Estimates, from a fitted model

# ML-estimated formation enthalpy [eV/atom]; ML-estimated melting point T_m [K]
Ag3CuSe2: -0.17 1000
Eu$_3$Ag$_{14}$Au$_2$: -0.22 1200
HoPtLi$_2$: -0.65 1300
MnRh$_7$: -0.09 2000
SiH$_7$I$_3$AlO$_5$F: -1.53 560
AlCo3: -0.25 1500
Zn$_2$Ge: -0.04 790
CsInBr$_4$: -1.44 680
Sc$_{0.62}$Ga$_{0.38}$N: -1.49 2000
GdIr: -0.70 2000
Al$_2$FeSe$_4$ (Fd$\bar{3}$m): -0.89 1400
Sr$_3$Zn$_{22}$: -0.21 1000
Rh2Mo: -0.21 2100
Zr$_5$Tl$_3$: -0.33 1800
Mn$_{17}$Ge$_4$: -0.13 1300
LuAsSe$_4$: -0.84 1100
PtW: -0.23 2600
Ba$_3$Cu$_2$O$_8$: -1.76 1400
Ca(BrO$_3$)$_2$ (Pa$\bar{3}$): -0.78 750
FeGa2: -0.16 1100
Cs5Se3: -1.26 930
AlBrSe: -1.23 870
Li$_{0.93}$In$_{1.07}$ (Fd$\bar{3}$m): -0.28 850
SnGe3: 0.02 810